Estimates, from a fitted model

For each compound: ML-estimated band gap [electron volts]; ML-estimated energy of formation [eV/atom]; ML-estimated Debye temperature [K]; ML-estimated static relative permittivity; ML-estimated highest Γ-point phonon frequency [cm^-1]
Cu₀.₀₆₄K₀.₂₅₆Bi₂S₃ is 0.9, -0.42, 191, 67, 300
Si₀.₂Sn₀.₈S is 1.6, -0.55, 221, 25.8, 480
Tb0.15Fe1.85O3 is 2.1, -1.88, 558, 22.6, 690
WSe₁.₉₄S₀.₀₆ is 1.6, -0.64, 232, 12.4, 350
GaYbBa₂O₅ is 3.8, -3.11, 350, 17.5, 720
TeSeO is 2.0, -0.51, 193, 26.0, 500
Tl₂SiAs₂O₆ is 3.3, -1.66, 229, 13.5, 950
CsLiWO₄ (caesium lithium tungstate) is 5.2, -2.38, 202, 6.0, 960
Y3AlS3.6O2.4 (Cmc21) is 3.5, -2.88, 390, 14.1, 610
Ga₅Ge₃Li₃Se₁₃Te₂ is 2.2, -0.71, 221, 9.8, 380
WSe1.72S0.28 is 1.7, -0.67, 237, 12.5, 380
Ge0.1Te0.9Pb is 0.28, -0.31, 159, 257, 68
CuZnEr₂O₅ (No. 140) is 2.4, -2.76, 397, 14.6, 700
YbSBr is 2.7, -2.17, 179, 9.7, 290
Fe₁.₀₄Te₀.₈₈Se₀.₁₂ is 0.49, -0.17, 196, 18.1, 260
Cd2Ga2Se3S2 (P-3m1) is 2.2, -0.78, 209, 11.0, 400
Ga₂BaSiSe₆ (No. 146) is 2.8, -1.09, 219, 12.6, 440
RbEuCl2.7I0.3 is 3.0, -2.49, 170, 6.3, 220
CaIn2(P2O7)2 is 4.6, -2.56, 475, 7.3, 1200
Rb₂Gd₄Cu₃.₈₅Au₀.₁₅S₉ is 1.9, -1.61, 257, 14.4, 320
K2SbFO3 is 4.0, -2.12, 335, 10.5, 790
Co₂O₃ (cobalt sesquioxide) (No. 60) is 1.5, -1.27, 655, 13.4, 690
Sn₀.₄Pb₀.₆S (No. 225) is 0.35, -0.49, 206, 216, 90
Al0.12Ga0.38In0.5P0.95Sb0.05 is 1.9, -0.43, 350, 12.1, 410
Tl₂Sn₀.₈₉In₀.₃I₅.₇ is 1.8, -0.58, 101, 18.7, 160
Rh₉Bi₃Ga₂Mn₂O₂₅ is 1.1, -1.31, 384, 18.1, 700
CrSe₁.₀₈Te₀.₉₂ is 0.47, -0.50, 221, 17.1, 270
Re₂Tl₂FeLiO₁₀ is 2.2, -1.65, 218, 14.1, 960
Sn0.12P0.88 is 0.9, -0.07, 334, 16.0, 490
SmNaO₂ is 5.4, -3.03, 408, 14.8, 460
MgK₂S₂ is 3.9, -1.54, 280, 7.9, 330
Ta₂PdSe₀.₀₄S₅.₉₆ is 0.8, -0.91, 239, 21.7, 430